crystal, symmetry, system, theory, remark, transition level above valence band (0/-1) [eV]
monoclinic GeSiH3, C2/m, antisite Ge on the Si sublattice (Ge_Si), ML-DD-RSH-CAM, further charges may be stable, 3.0